Estimated by a model fitted to DFT

## zinc selenide (ZnSe), diffusion of interstitial manganese, +2 charge state
ML-estimated r2SCAN results
migration barrier: 0.61 eV

## cadmium telluride (CdTe), diffusion of interstitial cobalt, +1 charge state
ML-HSE06 results
migration barrier: 0.44 eV

## 4H-silicon carbide, vacancy-mediated zinc diffusion on the carbon sublattice, +2 charge state
ML-predicted r2SCAN results
migration barrier: 4.47 eV

## TiC (space group Fm-3m), Au migration by the vacancy mechanism, rock-salt, on Ti's site, paired with a vacancy of Ti
ML-estimated r2SCAN results
migration barrier: 5.08 eV

## monoclinic hafnium oxide, diffusion of interstitial indium, +3 charge state
ML-estimated r2SCAN results
migration barrier: 2.36 eV

## β-gallium oxide, diffusion of interstitial iodine, +3 charge state
estimated HSE06 results
migration barrier: 1.08 eV

## gallium phosphide (GaP), diffusion of interstitial nitrogen, neutral
surrogate r2SCAN results
migration barrier: 1.35 eV

## bixbyite yttrium oxide, vacancy-mediated sulfur diffusion on the oxygen sublattice, +2 charge state
ML-HSE06 results
migration barrier: 1.87 eV

## fluorite-type calcium fluoride, vacancy-mediated molybdenum diffusion on the calcium sublattice, -2 charge state
surrogate r2SCAN results
migration barrier: 2.5 eV

## Ge (space group Fd-3m), Hf migration by the interstitial mechanism, diamond-cubic, charge 0
ML-predicted r2SCAN results
migration barrier: 1.72 eV

## aluminum arsenide (AlAs), vacancy-mediated lutetium diffusion on the aluminum sublattice, -3 charge state
ML-predicted r2SCAN results
migration barrier: 2.11 eV

## tetragonal zirconia, vacancy-mediated cadmium diffusion on the zirconium sublattice, -6 charge state
ML-estimated HSE06 results
migration barrier: 2.66 eV

## rhombohedral yttrium oxyfluoride, vacancy-mediated beryllium diffusion on the yttrium sublattice, -4 charge state
ML-estimated r2SCAN results
migration barrier: 2.52 eV

## θ-alumina, diffusion of interstitial phosphorus, +3 charge state
ML-r2SCAN results
migration barrier: 1.91 eV

## gallium nitride (GaN), diffusion of interstitial barium, +2 charge state
ML-predicted r2SCAN results
migration barrier: 1.04 eV

## zinc-blende ZnS, diffusion of interstitial molybdenum, +2 charge state
surrogate r2SCAN results
migration barrier: 1.02 eV

## garnet YAG, diffusion of interstitial tantalum, +3 charge state
ML-estimated r2SCAN results
migration barrier: 1.35 eV

## InGaZnO4 (space group P2/m), Ca migration by the interstitial mechanism, ordered crystalline, charge +2
ML-predicted HSE06 results
migration barrier: 1.1 eV

## zinc telluride (ZnTe), diffusion of interstitial chromium, +1 charge state
estimated r2SCAN results
migration barrier: 0.49 eV

## fluorite-type cobalt disilicide, vacancy-mediated bromine diffusion on the silicon sublattice
ML-estimated r2SCAN results
migration barrier: 1.95 eV

## gallium antimonide (GaSb), diffusion of interstitial nickel, +1 charge state
ML-estimated HSE06 results
migration barrier: 0.27 eV

## bixbyite indium oxide, vacancy-mediated cadmium diffusion on the indium sublattice, -4 charge state
ML-r2SCAN results
migration barrier: 2.11 eV

## bixbyite scandium oxide, vacancy-mediated iron diffusion on the scandium sublattice, -3 charge state
estimated r2SCAN results
migration barrier: 2.28 eV

## α-quartz germanium dioxide, diffusion of interstitial nitrogen, +1 charge state
ML-estimated r2SCAN results
migration barrier: 1.62 eV

## AlN (space group P63mc), vanadium migration by the interstitial mechanism, wurtzite, charge 0
ML-predicted r2SCAN results
migration barrier: 1.91 eV

## Si2N2O (space group Cmc21), Pt migration by the interstitial mechanism, orthorhombic, charge +1
surrogate HSE06 results
migration barrier: 0.63 eV

## rutile titanium dioxide, diffusion of interstitial tin, +2 charge state
estimated r2SCAN results
migration barrier: 1.41 eV

## GaAs (space group F-43m), F migration by the interstitial mechanism, zinc-blende, charge +1
ML-predicted r2SCAN results
migration barrier: 1.29 eV

## β-silicon nitride, diffusion of interstitial carbon, neutral
estimated r2SCAN results
migration barrier: 1.14 eV

## tetragonal strontium titanate, diffusion of interstitial aluminum, +3 charge state
surrogate r2SCAN results
migration barrier: 1.22 eV

## hexagonal lanthanum oxide, diffusion of interstitial silicon, +2 charge state
surrogate r2SCAN results
migration barrier: 1.58 eV

## magnesium oxide (MgO), diffusion of interstitial copper, +2 charge state
ML-estimated HSE06 results
migration barrier: 0.64 eV